# Approximate values from a learned model for known or invented materials

[ML-r2SCAN+rVV10 with HSE06 band edges] P63/mmc AgCoO2(0001) on Fd-3m Si(100), fit 3: valence band discontinuity ΔEv (positive if higher in AgCoO₂) = -1.03 eV
[ML-DFT-r2SCAN] tetragonal Zr₃As in P4₂/n, no. 86, (411) face: surface energy σ = 1.79 J/m^2